Surrogate-model predictions for materials that may not exist (not simulated directly)

| Formula | Symmetry | System | Functional | Remark | Result |
|---|---|---|---|---|---|
| YZrInGaCu₅Pt₂ | #187 | - | ML-r²SCAN | - | Fermi velocity vF (rms) 4.64 ×10⁵ m/s |
| C₃₆H₃₆Fe₂O₂S₂Sn | #1 | - | ML-r2SCAN+rVV10 | - | estimated Eg^SOC 2.79 eV |
| LaLuO3 | R-3 | - | ML-r2SCAN+SOC | - | Eg (r2SCAN+SOC) 4.38 eV |
| CsKCeF6 | P-31c | - | ML-r²SCAN | - | energy separation between the two lowest conduction bands 0.01 eV |
| Zn₀.₆₆La₀.₃₄O₁.₁₇ glass | - | - | ML-r2SCAN with HSE06's shift | a learned potential made the glass; this method failed a lab check | refractive index at 633 nm 2.061 |
| FrNa₂Ga₃SbS₈ | #82 | - | ML-r2SCAN+rVV10 | - | E(VB) − E(VB−1) 1.209 eV |
| MgV2S4 | Imm2 | - | ML-r²SCAN | - | vibrational free energy at 50 K 45.7 meV/atom |
| Cu₂HgSiS₄ (110) (Pmn2₁) on a NbB (010) (Cmcm) substrate | - | - | ML-r2SCAN+rVV10 | - | minimum atom–atom distance between film and substrate 2.28 Å |
| ordered Mg₀.₇₅Zn₀.₂₅O | #123 | Al_{Zn} | ML-HSE06 | further charges may be stable | charge-state transition level (1+/0) under the CBM 0.00 eV |
| Mg₅Rh₂Pt₂ | #64 | - | ML-r²SCAN | - | reflectance at a wavelength of 633 nm 62.2 % |
| La₃Co₁₁Au₂₂ | #66 | - | ML-r²SCAN | - | density of states at the Fermi energy 0.412 per eV per atom |
| K2Ca2(CO3)3 | R3 | - | ML-HSE06 | - | estimated Eg^SOC 6.76 eV |
| Pm-3m NdHg(100) on P4mm BaTiO3(100) | - | - | ML-r2SCAN+rVV10 with HSE06 band edges | this method failed a lab check; 4f levels left out | p-type Schottky barrier height 3.26 eV |
| ScV₂₄InGa₉Pt₂ | #6 | - | ML-r²SCAN | - | dip reflectivity R_dip 53.2 % |
| Sr₂Ir₂Sn | #15 | - | ML-r²SCAN | - | bulk modulus −V(∂P/∂V) 78 GPa |
| Ba₆Ca₃YAl₂₄Sn₂ | #191 | - | ML-r²SCAN | - | reflectance at a wavelength of 633 nm 59.7 % |
| RbNa₂TlCl₆ | #146 | - | ML-r2SCAN+rVV10 shifted to the HSE06 gap | - | threshold energy for direct absorption of 1 per micrometer 3.76 eV |
| YZn2In2 | I4/mmm | - | ML-r²SCAN | - | cohesion energy 2.74 eV per atom |
| LaBiS3 | P21/m | - | ML-r2SCAN+rVV10 | - | estimated direct gap Eg^dir 1.65 eV |
| CaZnSiO₄ | #173 | - | ML-r²SCAN | - | me* (∥ ab) 0.47 m0 |
| LiTl (110) (Pm3̄m) on a Ca₃WO₆ (001) (P2₁/c) substrate | - | - | ML-r2SCAN+rVV10 | - | interface dipole barrier 1.31 eV |
| ordered Hf₀.₇₅Ti₀.₂₅O₂ | #1 | - | ML-GW (G₀W₀@r2SCAN) | - | estimated Eg^dir (with SOC) 5.17 eV |
| Nb7Si5As6P2 | P1 | - | ML-r²SCAN | - | lowest Drude plasma frequency 1.62 eV |
| ordered Rb₁.₅Na₀.₅PaTe₃ | #12 | - | ML-HSE06 | - | estimated direct gap Eg^dir 2.37 eV |
| CaSrMgWO₆ | #216 | - | ML-r²SCAN | - | hole polaron binding energy 312 meV |
| TiCu2GaSn2 | Ibam | - | ML-r²SCAN | - | estimated Eg^SOC 0.00 eV |
| AlPd₃Pt₆Au₂ | #12 | - | ML-r²SCAN | - | imaginary part of the interband dielectric function at 0.5 eV 139 |
| Mg₂MnFeO₅ | #62 | calculated at 300 K | ML-r2SCAN+U | - | wavenumber below which vibrational modes carry 50% of the heat current 78.2 1/cm |
| ordered BeSnAs₁.₅P₀.₅ | #5 | - | ML-r²SCAN | - | mean vibrational frequency 253 1/cm |
| Na2PtRh2O6 | C2/m | - | ML-r2SCAN shifted to the HSE06 gap | - | refractive index at 589 nm 2.43 |
| Mg₃AlIn₂Cu₃Ir₃ | #42 | - | ML-r²SCAN | - | cohesion energy 4.20 eV per atom |
| NdPdGe₂ | #63 | - | ML-r²SCAN | - | imaginary part of the interband dielectric function at 0.5 eV 50 |